Estimates, from a fitted model

For each compound: ML-estimated band gap E_g [electron volts]; ML-estimated bulk modulus B [GPa]; ML-estimated heat of formation [eV per atom]; ML-estimated Young's modulus [GPa]; ML-estimated Debye temperature [K]
Rb2ZnSn3S8: 2.62, 23.1, -0.86, 32, 200
Ta2SnS6 (C2/m): 1.01, 45.6, -0.90, 63, 230
Bi0.4Nb1.6Te7Cl8: 1.21, 18.2, -0.75, 24, 156
Zn0.94Mn0.06Hg3O2Cl4: 2.70, 33.2, -0.96, 28, 139
CuRhS2: 1.00, 106, -0.45, 90, 284
Si0.05Ge0.95O2: 4.98, 67, -2.00, 100, 424
Cs3Bi0.39Sb1.61Br9: 2.44, 13.3, -1.31, 18, 127
K0.8Fe1.5Co0.1Se2: 0.64, 23.2, -0.73, 31, 185
Zn7GeO12: 3.51, 136, -1.53, 110, 418
Ca2.82Sn0.18O4: 4.51, 107, -2.93, 140, 537
CsCrSe7F2: 1.26, 16.2, -0.85, 24, 155
Tb2Se0.26S0.74O2: 3.76, 121, -3.59, 160, 370
La1.49Sb0.51Te2S: 0.70, 51, -1.53, 64, 209
EuHgSiTe4: 1.36, 27.0, -0.71, 33, 141
La2Ge0.5Sn1.5Se7: 1.23, 43.5, -1.29, 52, 204
AsOCl (arsenic(III) oxychloride): 4.19, 13.8, -1.09, 24, 192
TiGeO4 (#141): 3.65, 203, -2.57, 210, 614
Fe2TeF8: 3.78, 37.2, -2.27, 49, 298
Ag0.99K0.01Br: 2.65, 38.6, -0.53, 24, 151
Ba3Sc2(PO4)4: 5.77, 72, -3.25, 100, 418
Ta0.78Ti0.22S3: 0.95, 33.7, -0.95, 51, 239
Ba0.5ClFPb0.5: 5.02, 42.3, -2.73, 47, 208
PrK5SnS8Pd2: 1.71, 31.7, -1.22, 42, 237
Zn2CdSe3: 2.25, 60, -0.81, 63, 234
LiMgP0.92V0.08O4: 4.58, 94, -2.83, 150, 694
LiMg(BO2)3: 7.60, 83, -2.78, 130, 677
Ag4.2Ba6Sn2.8S16: 2.16, 45.8, -1.31, 56, 229
MnNd2SrS5: 1.83, 64, -2.07, 80, 272
Cs2SnHgGeTe5: 0.72, 15.7, -0.58, 22, 118
SmIn2.9Ga0.1S6: 1.26, 69, -1.15, 73, 271
GdCdAgP2: 0.97, 70, -0.73, 90, 258
K3InP2: 1.35, 22.5, -0.52, 29, 225